Surrogate-model predictions

With ML-estimated r2SCAN+rVV10, we obtain for a FeAl6 (100) (Cmcm)/Ba2Nb5O9 (001) (P4/mmm) stack a work of interfacial separation of 1.54 J/m^2.
Calculations on R-3c TeO3(10-11) on P-31m CaSb2O6(11-20) with ML-estimated r2SCAN+rVV10 yield a work of interfacial separation of 1.99 J/m^2.
Calculations on a ZrTe (10-11) (P-6m2)/HfSe3 (001) (P21/m) stack with ML-estimated r2SCAN+rVV10 (remark: this method failed a lab check: work of separation) yield a work of interfacial separation of 1.68 J/m^2.
With ML-estimated r2SCAN+rVV10, we obtain for a LaFeO3 (100) (Pnma)/NaMgF3 (001) (Pnma) stack a work of interfacial separation of 1.94 J/m^2.
Calculations on P4/mbm V3B2(201) on Pm-3m RuAl(110) with ML-estimated r2SCAN+rVV10 yield a work of interfacial separation of 5.64 J/m^2.
Calculations on a Mo (100) (Im-3m)/Cu3TaSe4 (110) (P-43m) stack with ML-estimated r2SCAN+rVV10 (remark: this method failed a lab check: work of separation) yield a work of interfacial separation of 2.55 J/m^2.
With ML-estimated r2SCAN+rVV10, we obtain for P63/mmc Ho(0001) on P63/mmc Os(0001) a work of interfacial separation of 4.33 J/m^2.
With ML-estimated r2SCAN+rVV10, we obtain for a NdGa2 (10-12) (P6/mmm)/CsCl (100) (Pm-3m) stack (remark: this method failed a lab check: work of separation) a work of interfacial separation of 0.85 J/m^2.
Calculations on a PtSn (10-10) (P63/mmc)/Sb2Te2Se (0001) (R-3m) stack with ML-estimated r2SCAN+rVV10 (remark: this method failed a lab check: work of separation) yield a work of interfacial separation of 0.43 J/m^2.
Calculations on a Bi2Ir2O7 (110) (Fd-3m)/LaInO3 (100) (Pnma) stack with ML-estimated r2SCAN+rVV10 (remark: this method failed a lab check: work of separation) yield a work of interfacial separation of 1.86 J/m^2.
With ML-estimated r2SCAN+rVV10, we obtain for a V3Sn (111) (Pm-3n)/Sn (101) (I41/amd) stack a work of interfacial separation of 2.83 J/m^2.
Calculations on Fm-3m Rh2P(110) on P42/nmc Nb4O5(100) with ML-estimated r2SCAN+rVV10 yield a work of interfacial separation of 3.37 J/m^2.
Calculations on Fm-3m NaI(100) on P63/mmc MoTe2(0001) with ML-estimated r2SCAN+rVV10 yield a work of interfacial separation of 0.24 J/m^2.
Calculations on a Ti3Al (0001) (P63/mmc)/Co (0001) (P63/mmc) stack with ML-estimated r2SCAN+rVV10 yield a work of interfacial separation of 4.78 J/m^2.
With ML-estimated r2SCAN+rVV10, we obtain for a Cu2SnTe3 (010) (Imm2)/CoGe2 (110) (Cmce) stack a work of interfacial separation of 1.59 J/m^2.
Calculations on a TbMg (100) (Pm-3m)/SrMg2N2 (0001) (P-3m1) stack with ML-estimated r2SCAN+rVV10 (remark: this method failed a lab check: work of separation) yield a work of interfacial separation of 1.63 J/m^2.
With ML-estimated r2SCAN+rVV10, we obtain for P4/mbm Hf3Si2(100) on Pnma Co2Si(001) a work of interfacial separation of 4.69 J/m^2.
With ML-estimated r2SCAN+rVV10, we obtain for a V3B2 (201) (P4/mbm)/YSi2 (001) (I41/amd) stack a work of interfacial separation of 3.36 J/m^2.
Calculations on a Nb2Se (100) (C2/m)/W (110) (Im-3m) stack with ML-estimated r2SCAN+rVV10 yield a work of interfacial separation of 3.23 J/m^2.
Calculations on I41/amd Mo2N(001) on Fm-3m Al(100) with ML-estimated r2SCAN+rVV10 yield a work of interfacial separation of 2.77 J/m^2.
With ML-estimated r2SCAN+rVV10, we obtain for a Co (0001) (P63/mmc)/ZrSi (010) (Cmcm) stack a work of interfacial separation of 3.83 J/m^2.
Calculations on a Cr2AlC (0001) (P63/mmc)/MnPt (110) (P4/mmm) stack with ML-estimated r2SCAN+rVV10 yield a work of interfacial separation of 4.84 J/m^2.
Calculations on a Cu3Ge (100) (Pmmn)/HfTe3 (001) (P21/m) stack with ML-estimated r2SCAN+rVV10 yield a work of interfacial separation of 0.82 J/m^2.
With ML-estimated r2SCAN+rVV10, we obtain for a PrPt2 (100) (Fd-3m)/CaS (100) (Fm-3m) stack (remark: this method failed a lab check: work of separation) a work of interfacial separation of 1.22 J/m^2.
Calculations on a NbN (10-10) (P-6m2)/CoB (110) (Pnma) stack with ML-estimated r2SCAN+rVV10 yield a work of interfacial separation of 2.92 J/m^2.
Calculations on a ZnS (110) (F-43m)/NdSF (001) (P4/nmm) stack with ML-estimated r2SCAN+rVV10 yield a work of interfacial separation of 0.4 J/m^2.
With ML-estimated r2SCAN+rVV10, we obtain for CuZn (110) on MoSi2 (101) (remark: this method has passed no lab check, and failed one on pairs that react) a work of separation (WoS) of 2.96 J/m^2.
Calculations on a NbIr (100) (P4/mmm)/MgSiAs2 (100) (I-42d) stack with ML-estimated r2SCAN+rVV10 (remark: this method failed a lab check: work of separation) yield a work of interfacial separation of 3.16 J/m^2.
With ML-estimated r2SCAN+rVV10, we obtain for Fm-3m ScSe(100) on Im-3m W(111) a work of interfacial separation of 2.63 J/m^2.
Calculations on a TmAu (110) (Pm-3m)/Ba2Nb5O9 (001) (P4/mmm) stack with ML-estimated r2SCAN+rVV10 yield a work of interfacial separation of 1.82 J/m^2.
With ML-estimated r2SCAN+rVV10, we obtain for a KCl (110) (Fm-3m)/C (100) (Fd-3m) stack a work of interfacial separation of 0.84 J/m^2.
Calculations on a TiSb2 (110) (I4/mcm)/BaO (100) (Fm-3m) stack with ML-estimated r2SCAN+rVV10 (remark: this method failed a lab check: work of separation) yield a work of interfacial separation of 0.62 J/m^2.